Surrogate-model predictions

At the surrogate HSE06 level, the nearest-neighbour pair of N at an interstitial site and Fe at an interstitial site in monoclinic HfO2 [P21/c] shows an equilibrium binding energy at mid-gap of 0.96 eV.
According to ML-predicted HSE06, the nearest-neighbour pair of Cu at an interstitial site and one Ni atom in an interstitial position in c-Si has a binding energy for Cu_i(0) + Ni_i(0) → Cu_i–Ni_i(0) of 0.18 eV.
At the ML-predicted HSE06 level, a complex of an extra Fe atom between lattice sites and a single O interstitial at nearest-neighbour separation in wurtzite GaN [P63mc] shows a reaction energy gain for Fe_i(+2) + O_i(0) → Fe_i–O_i(+2) of 1.09 eV.
According to ML-HSE06, the Sr_Al-F_i pair in corundum (Al2O3) has a binding energy for E_F pinned at the conduction band's bottom of 0.29 eV.
According to surrogate HSE06, H at an interstitial site adjacent to a single As atom replacing N in wurtzite AlN has a binding energy, neutral complex from neutral partners of 0.44 eV.
According to ML-estimated HSE06, substitutional La on the Si site adjacent to the Be_i defect in β-Si3N4 has a binding energy (positive if they attract) (between neutral defects) of 3.16 eV.
According to ML-HSE06, the H_i-Li_i pair in diamond has a binding energy in the neutral charge state of 3.76 eV.
According to ML-predicted HSE06, boron substituting for silicon next to a Cr_i interstitial in 4H-SiC has an energy released by the reaction B_Si(-1) + Cr_i(+1) → B_Si–Cr_i(0) of 1.59 eV.
At the ML-HSE06 level, a complex of Ca at a site normally held by In and an extra Co atom between lattice sites at nearest-neighbour separation in bixbyite In2O3 shows a binding energy in the neutral charge state of 2.68 eV.
At the estimated HSE06 level, Mo on the Ga sublattice paired with the Ga interstitial at nearest-neighbour distance in beta-Ga2O3 shows a neutral-state association energy of 0.76 eV.
According to estimated HSE06, the nearest-neighbour configuration of an interstitial F atom and interstitial Cr in HfZrO4 [Pc] (an ordered alloy) has an association energy for Cr_i(+1) + F_i(-1) → Cr_i–F_i(0) of 0.48 eV.